{"compound": "Sn2Pd3As", "space_group": "No. 36", "method": "ML-DFT-r2SCAN", "ρ(300 K) [μΩ·cm]": 30}
{"compound": "Re48Cu3Zn2Ti10", "space_group": "No. 128", "method": "ML-DFT-r2SCAN", "ρ(300 K) [μΩ·cm]": 70}
{"compound": "CaCuAl4", "space_group": "Cmcm", "method": "ML-DFT-r2SCAN", "ρ(300 K) [μΩ·cm]": 15}
{"compound": "BiGaSr3", "space_group": "No. 12", "method": "ML-PBEsol + spin-orbit coupling", "ρ(300 K) [μΩ·cm]": 131}
{"compound": "Al2Au2AgSc", "space_group": "No. 164", "method": "ML-DFT-r2SCAN", "ρ(300 K) [μΩ·cm]": 17}
{"compound": "Ga2ZnCa8", "space_group": "No. 12", "method": "ML-DFT-r2SCAN", "ρ(300 K) [μΩ·cm]": 89}
{"compound": "Mg5Rh6Tl", "space_group": "Immm", "method": "ML-DFT-r2SCAN", "ρ(300 K) [μΩ·cm]": 6}
{"compound": "BeMg3La4Si4", "space_group": "No. 224", "method": "ML-DFT-PBEsol", "ρ(300 K) [μΩ·cm]": 80}
{"compound": "Pd2NdSi2", "space_group": "No. 139", "method": "ML-DFT-PBEsol", "ρ(300 K) [μΩ·cm]": 14}
{"compound": "Ti2Ta2C3", "space_group": "R-3m", "method": "ML-DFT-r2SCAN", "ρ(300 K) [μΩ·cm]": 17}
{"compound": "PdVTi4", "space_group": "No. 12", "method": "ML-DFT-r2SCAN", "ρ(300 K) [μΩ·cm]": 71}
{"compound": "InPd2Sr2", "space_group": "No. 87", "method": "ML-DFT-r2SCAN", "ρ(300 K) [μΩ·cm]": 34}